Crystal, Symmetry, Functional, Widest phonon gap [cm-1]
InRu3, Pmmn, ML-r2SCAN, 0
CaLa2UFeBiO9, P-1, ML-r2SCAN+U, 18
HfO, P-62m, ML-r2SCAN, 107
RbZn4As3, P4/mmm, ML-r2SCAN, 2
Al2GeTe4, C2/m, ML-r2SCAN+rVV10, 40
BaS2, C2/c, ML-r2SCAN+rVV10, 236
CuCoGaSe4, P4122, ML-r2SCAN, 2
Ba4AlTaO8, P3, ML-r2SCAN, 89
Mg6CdCaO8, P4/mmm, ML-r2SCAN, 5
Ca4BiS2, Cmcm, ML-r2SCAN+rVV10, 14
SrZnSn2As4, I-4, ML-r2SCAN+rVV10, 9
Sr3MnON2, P4/mmm, ML-r2SCAN, 186